Estimated by a model fitted to DFT

crystal & symmetry & system & functional & remark & result \\
\hline
monoclinic ZrO$_2$ & No. 14 & defect pair of Hf replacing Zr and S replacing O & estimated HSE & shallow levels aren't counted & (6+/4+) thermodynamic transition level above the valence band edge 1 eV \\
bixbyite In2O3 & Ia-3 & B on In's site next to N on O's site & ML-HSE & shallow levels aren't counted & (0/−) thermodynamic transition level above the valence band edge 2.22 eV \\
beta-Si$_3$N$_4$ & - & defect pair of Ag replacing Si and Ta replacing Si & surrogate HSE & shallow levels aren't counted & (0/−) thermodynamic transition level above the valence band edge 1.69 eV \\
polar orthorhombic HfO$_2$ & No. 29 & defect pair of Si replacing Hf and an interstitial Ni atom & surrogate HSE & shallow levels aren't counted & (2−/3−) thermodynamic transition level above the valence band edge 5.62 eV \\